Output of a DFT surrogate for possibly hypothetical materials (not calculations)

With ML-r2SCAN, we obtain for the MnCo4Si3 (110) surface (#229) a surface energy of 1.95 J/m2.
With ML-r2SCAN with HSE06's shift, we obtain for amorphous Al16Se84 (remark: a learned potential made the glass; this method failed a lab check) an estimated Tauc gap of 1.42 eV.
Calculations on amorphous Hf62Ti31Al7 oxide with ML-r2SCAN (remark: a learned potential made the glass) yield a static dielectric constant of 20.9.
With ML-r2SCAN+rVV10, we obtain for the La2SiO5(100)–Nb(110) interface (remark: this method failed a lab check) a work of separation of 1.38 J/m².
With ML-r2SCAN, we obtain for a dilute Pd solute in Zr (P63/mmc) a heat of solution from its element of -0.47 eV.
Calculations on non-crystalline Y2O3-TeO2-GeO2 (33.3 mol% Y2O3 and 18.7 mol% GeO2, balance TeO2) with ML-r2SCAN+rVV10 (remark: a learned potential made the glass) yield a formation energy of -2.56 eV/atom.
With ML-r2SCAN, we obtain for the (1-10) surface of Sm9TlIn2O18 (P-1) (from the bulk band edges) (remark: 4f levels left out) an ionization energy of 5.93 eV.
With ML-HSE06 + spin-orbit coupling, we obtain for the AlAsSb (93.75% Sb)/InGaSb (37.5% In) heterojunction, strained to GaAs0.25Sb0.75 (001) (remark: this method failed a lab check) an electron barrier from the first layer into the second of -0.34 eV.